Neural-network predictions (not calculations).

We ran ML-PBE0 on FrSbO3 (C2/m) (remark: without LO-TO splitting) and found that its ω_max(Γ) is 729 1/cm.
When wurtzite-stannite Cu2ZnSiS4(010) on top of orthorhombic Au2O3(010) is calculated with ML-r2SCAN+rVV10 with HSE06 band edges, the valence band offset E_v(film) − E_v(substrate) is 0.43 eV.
We ran ML-r2SCAN+rVV10 on amorphous In87Si13 oxide (remark: a learned potential made the glass) and found that its density is 6.35 g/cm3.
When amorphous Ge15Te37Se3S45 is calculated with ML-r2SCAN meta-GGA (remark: a learned potential made the glass), the dielectric constant κ (static) is 14.1.
We ran ML-r2SCAN meta-GGA on Hg2HBr2F (P4/nmm) and found that its average electron effective mass is 0.28 m0.
We ran an ML model of the study of adsorption in HSE06+D4 (starting from r2SCAN's structures) on the (111) surface of TlHf3 (Pm-3m) and found that its E_ads of OH (HSE06+D4) is -2.57 eV.
We ran ML-r2SCAN+rVV10 with HSE06 band edges on 1L ZrS3 supported on NiSi2(111) (remark: this method failed a lab check) and found that its φ_Bn is 0.12 eV.
We ran ML-r2SCAN meta-GGA on the Mo_Hf + Hf_Mo antisite pair in PtMoHf6 (I4/mmm) (charge: 0) and found that its swap energy ΔE_swap for two nearby atoms is 0.48 eV.
When the (101) surface of Zn2CdBeS4 (P212121) is calculated with ML-r2SCAN+rVV10, the γ_surf is 0.66 J m⁻².
We ran ML-r2SCAN meta-GGA on RuTi3C2 (P63/mmc) and found that its predicted bandgap energy is 0.00 eV.
When ZrC on In2AsP(110) is calculated with ML-r2SCAN meta-GGA, the interface energy is 0.34 J m⁻².
We ran ML-r2SCAN meta-GGA on Os3VMg3 (C2/m) and found that its predicted bandgap energy is 0.00 eV.
We ran ML-r2SCAN meta-GGA on Pd4RbK3 (Pm-3m) and found that its formation energy per atom is 0.09 eV per atom.
When a neutral O vacancy in Mn6C13O12S2 (Cc) (O-rich) is calculated with ML-r2SCAN+rVV10, the defect formation enthalpy ΔH_f is 4.84 eV.
When Bi2In3 (C2/c) is calculated with ML-PBEsol+SOC, the room-temperature resistivity is 72 μΩ cm.
We ran ML-DD-RSH-CAM on a Sb vacancy in InBSb2 (P-4m2) (remark: further charges may be stable) and found that its trap level E_t − E_v (1-/0) is 0.20 eV.